Surrogate-model predictions for real and hypothetical materials (not first-principles results)

Ge/Al0.0625Ga0.9375As0.75Sb0.25 on Ge(110) by ML-HSE06+SOC (remark: this method failed a lab check) → conduction band lineup (Al0.0625Ga0.9375As0.75Sb0.25 measured from Ge) 0.1 eV
In0.6875Al0.0625Ga0.25As/In0.25Ga0.75As0.875Sb0.125 on In0.875Al0.125As(001) by ML-HSE06+SOC (remark: this method failed a lab check) → conduction band lineup (In0.25Ga0.75As0.875Sb0.125 measured from In0.6875Al0.0625Ga0.25As) 0.1 eV
CdMgSe (Cd fraction 0.875)–In0.1875Al0.4375Ga0.375Sb heterointerface (substrate: GaSb(001)) by ML-HSE06+SOC (remark: this method failed a lab check) → conduction band lineup (In0.1875Al0.4375Ga0.375Sb measured from Cd0.875Mg0.125Se) 0.9 eV
ZnMgTe (Zn fraction 0.0625)–AlAsSb (Sb fraction 0.5) heterointerface (substrate: ZnTe(110)) by ML-HSE06+SOC (remark: this method failed a lab check) → conduction band lineup (AlAs0.5Sb0.5 measured from Zn0.0625Mg0.9375Te) -0.5 eV
Al0.0625Ga0.9375As0.1875Sb0.8125/In0.25Ga0.75Sb on In0.75Al0.25As(110) by ML-HSE06+SOC (remark: this method failed a lab check) → conduction band lineup (In0.25Ga0.75Sb measured from Al0.0625Ga0.9375As0.1875Sb0.8125) 0.0 eV
InGaN (In fraction 0.0625)–AlGaN (Al fraction 0.875) heterointerface (substrate: AlN(10−10)) by ML-HSE06+SOC (remark: this method failed a lab check) → conduction band lineup (Al0.875Ga0.125N measured from In0.0625Ga0.9375N) 1.2 eV
In0.375Ga0.625As0.125Sb0.875–GaAsSb (Sb fraction 0.5625) heterointerface (substrate: In0.5Al0.5As(001)) by ML-HSE06+SOC (remark: this method failed a lab check) → conduction band lineup (GaAs0.4375Sb0.5625 measured from In0.375Ga0.625As0.125Sb0.875) -0.1 eV
GaAs–In0.25Al0.125Ga0.625As0.5Sb0.5 heterointerface (substrate: GaAs(001)) by ML-HSE06+SOC (remark: this method failed a lab check) → conduction band lineup (In0.25Al0.125Ga0.625As0.5Sb0.5 measured from GaAs) 0.1 eV
Ge–AlGaAs (Al fraction 0.875) heterointerface (substrate: Si0.75Ge0.25(001)) by ML-HSE06+SOC (remark: this method failed a lab check) → conduction band lineup (Al0.875Ga0.125As measured from Ge) -0.2 eV
GaPSb (Sb fraction 0.875)–Al0.625Ga0.375As0.4375Sb0.5625 heterointerface (substrate: MgSe(110)) by ML-HSE06+SOC (remark: this method failed a lab check) → conduction band lineup (Al0.625Ga0.375As0.4375Sb0.5625 measured from GaP0.125Sb0.875) 0.2 eV
AlSb–ZnMgTe (Zn fraction 0.875) heterointerface (substrate: AlP(110)) by ML-HSE06+SOC (remark: this method failed a lab check) → conduction band lineup (Zn0.875Mg0.125Te measured from AlSb) 0.5 eV
In0.9375Al0.0625As0.875Sb0.125–In0.5Al0.5As0.875Sb0.125 heterointerface (substrate: In0.75Al0.25As(001)) by ML-HSE06+SOC (remark: this method failed a lab check) → conduction band lineup (In0.5Al0.5As0.875Sb0.125 measured from In0.9375Al0.0625As0.875Sb0.125) 0.6 eV
Al0.5Ga0.5As/AlP on AlAs(001) by ML-HSE06+SOC (remark: this method failed a lab check) → conduction band lineup (AlP measured from Al0.5Ga0.5As) -0.7 eV
In0.6875Al0.3125As/ZnS0.25Se0.75 on Ge0.875Sn0.125(110) by ML-HSE06+SOC (remark: this method failed a lab check) → conduction band lineup (ZnS0.25Se0.75 measured from In0.6875Al0.3125As) 0.1 eV
In0.375Ga0.625As0.0625Sb0.9375–GaAsP (P fraction 0.875) heterointerface (substrate: GaP(110)) by ML-HSE06+SOC (remark: this method failed a lab check) → conduction band lineup (GaAs0.125P0.875 measured from In0.375Ga0.625As0.0625Sb0.9375) 0.8 eV
Hg0.1875Cd0.8125S0.0625Te0.9375–Hg0.625Zn0.3125Cd0.0625Te heterointerface (substrate: Hg0.1875Mg0.8125Te(001)) by ML-HSE06+SOC (remark: this method failed a lab check) → conduction band lineup (Hg0.625Zn0.3125Cd0.0625Te measured from Hg0.1875Cd0.8125S0.0625Te0.9375) -0.3 eV
SiGe (Ge fraction 0.03125)–GeSn (Sn fraction 0.03125) heterointerface (substrate: Si(001)) by ML-HSE06+SOC (remark: this method failed a lab check) → conduction band lineup (Ge0.96875Sn0.03125 measured from Si0.96875Ge0.03125) 0.4 eV
ZnMgSe (Zn fraction 0.4375)–InGaAs (In fraction 0.625) heterointerface (substrate: AlAs0.5625Sb0.4375(001)) by ML-HSE06+SOC (remark: this method failed a lab check) → conduction band lineup (In0.625Ga0.375As measured from Zn0.4375Mg0.5625Se) -0.9 eV
GaAsP (P fraction 0.5)–In0.125Al0.875As0.75P0.25 heterointerface (substrate: GaP0.875Sb0.125(001)) by ML-HSE06+SOC (remark: this method failed a lab check) → conduction band lineup (In0.125Al0.875As0.75P0.25 measured from GaAs0.5P0.5) -0.5 eV
ZnTe/InP on InP(001) by ML-HSE06+SOC (remark: this method failed a lab check) → conduction band lineup (InP measured from ZnTe) -1.1 eV
SiGe (Ge fraction 0.03125)–SiGe (Ge fraction 0.46875) heterointerface (substrate: Si(001)) by ML-HSE06+SOC (remark: this method failed a lab check) → conduction band lineup (Si0.53125Ge0.46875 measured from Si0.96875Ge0.03125) 0.2 eV
In0.4375Al0.5625As0.25P0.75–GaSb heterointerface (substrate: GaAs(001)) by ML-HSE06+SOC (remark: this method failed a lab check) → conduction band lineup (GaSb measured from In0.4375Al0.5625As0.25P0.75) 0.0 eV
Si–GeSn (Sn fraction 0.03125) heterointerface (substrate: GaAs(110)) by ML-HSE06+SOC (remark: this method failed a lab check) → conduction band lineup (Ge0.96875Sn0.03125 measured from Si) 0.4 eV
AlAs–In0.0625Al0.9375As0.75P0.25 heterointerface (substrate: In0.5625Al0.4375P(001)) by ML-HSE06+SOC (remark: this method failed a lab check) → conduction band lineup (In0.0625Al0.9375As0.75P0.25 measured from AlAs) -0.1 eV